formula  theory  remark  result
P-3m1 magnesium iodide (0001)/Fd-3m silicon(110) heterojunction, lattice match 2  ML-r2SCAN+rVV10 with HSE06 band edges  -  conduction-band offset (MgI2 minus Si) 1.49 eV
Pnma BaI2(001) on P4/nmm PbBrF(001)  ML-r2SCAN+rVV10 with HSE06 band edges  -  conduction-band offset (BaI2 minus PbBrF) 2.11 eV
P21/c lanthanum tantalate (100)/Pnma strontium yttrium oxide (001) heterojunction  ML-r2SCAN+rVV10 with HSE06 band edges  -  conduction-band offset (LaTaO4 minus SrY2O4) -0.87 eV
I4/mmm Ba2ZrO4(001) on Fm-3m ScN(100)  ML-r2SCAN+rVV10 with HSE06 band edges  -  conduction-band offset (Ba2ZrO4 minus ScN) 1.33 eV
Fm-3m cadmium fluoride (110)/I-42d copper indium sulfide (110) heterojunction, lattice match 2  ML-r2SCAN+rVV10 with HSE06 band edges  -  conduction-band offset (CdF2 minus CuInS2) -0.04 eV
Fm-3m calcium oxide (100)/Fd-3m zinc aluminate (110) heterojunction  ML-r2SCAN+rVV10 with HSE06 band edges  -  conduction-band offset (CaO minus ZnAl2O4) 0.61 eV
Fdd2 Sr3P4(110)/R-3 ZnPtF6(01-12) heterojunction  ML-r2SCAN+rVV10 with HSE06 band edges  -  conduction-band offset (Sr3P4 minus ZnPtF6) 0.09 eV
Fd-3m ZnAl2O4(110) on Ia-3 La2O3(110)  ML-r2SCAN+rVV10 with HSE06 band edges  -  conduction-band offset (ZnAl2O4 minus La2O3) 0.28 eV
P6222 chromium disilicide (10-10)/P21/c arsenic triselenide (010) heterojunction  ML-r2SCAN+rVV10 with HSE06 band edges  -  conduction-band offset (CrSi2 minus As2Se3) -0.01 eV
I4/mcm tribarium silicate (001)/P42/nmc hafnium oxide (100) heterojunction, lattice match 2  ML-r2SCAN+rVV10 with HSE06 band edges  -  conduction-band offset (Ba3SiO5 minus HfO2) 0.24 eV
Fm-3m barium sulfide (100)/Pc Au2ZnSiS4(010) heterojunction  ML-r2SCAN+rVV10 with HSE06 band edges  -  conduction-band offset (BaS minus Au2ZnSiS4) 0.74 eV
P-1 In4Sn3O12(001)/Fd-3m germanium(100) heterojunction  ML-r2SCAN+rVV10 with HSE06 band edges  -  conduction-band offset (In4Sn3O12 minus Ge) -1.08 eV
Fm-3m potassium sulfide (110)/P42/mnm titanium dioxide (101) heterojunction, lattice match 2  ML-r2SCAN+rVV10 with HSE06 band edges  -  conduction-band offset (K2S minus TiO2) 0.86 eV
Fm-3m LiF(100) on Fm-3m MgS(100), fit 2  ML-r2SCAN+rVV10 with HSE06 band edges  -  conduction-band offset (LiF minus MgS) 3.32 eV
C2/m Gd3BiO3(100)/I4/mcm barium ditelluride (100) heterojunction  ML-r2SCAN+rVV10 with HSE06 band edges  4f levels left out  conduction-band offset (Gd3BiO3 minus BaTe2) 0.47 eV
P-1 HfZrO4(001) [baddeleyite (001)] on R-3m Sb2Te2Se(0001)  ML-r2SCAN+rVV10 with HSE06 band edges  -  conduction-band offset (HfZrO4 minus Sb2Te2Se) 2.01 eV
P63/mmc MoS2(0001) on Fm-3m Rb2SnCl6(111)  ML-r2SCAN+rVV10 with HSE06 band edges  -  conduction-band offset (MoS2 minus Rb2SnCl6) -0.06 eV
I-43d bismuth orthosilicate (110)/F-43m SiGe(110) heterojunction  ML-r2SCAN+rVV10 with HSE06 band edges  -  conduction-band offset (Bi4Si3O12 minus SiGe) 1.00 eV
Fd-3m silicon(110)/R-3 TiNb3O6(10-11) heterojunction  ML-r2SCAN+rVV10 with HSE06 band edges  -  conduction-band offset (Si minus TiNb3O6) 0.15 eV
C2/m Gd3BiO3(100)/R-3m RbLaO2(10-14) heterojunction  ML-r2SCAN+rVV10 with HSE06 band edges  4f levels left out  conduction-band offset (Gd3BiO3 minus RbLaO2) 0.06 eV
Pa-3 platinum diarsenide (100)/Cmc21 strontium bismuth tantalate (100) heterojunction  ML-r2SCAN+rVV10 with HSE06 band edges  -  conduction-band offset (PtAs2 minus SrBi2Ta2O9) -0.43 eV
I41/a calcium molybdate (001)/P2/c nickel tungstate (010) heterojunction  ML-r2SCAN+rVV10 with HSE06 band edges  -  conduction-band offset (CaMoO4 minus NiWO4) -0.16 eV
Fm-3m calcium fluoride (110)/Pnma strontium hafnate (010) heterojunction  ML-r2SCAN+rVV10 with HSE06 band edges  -  conduction-band offset (CaF2 minus SrHfO3) 0.90 eV
P4/nmm thorium oxysulfide (001)/I-4 CZTSe(100) heterojunction  ML-r2SCAN+rVV10 with HSE06 band edges  -  conduction-band offset (ThOS minus Cu2ZnSnSe4) -0.03 eV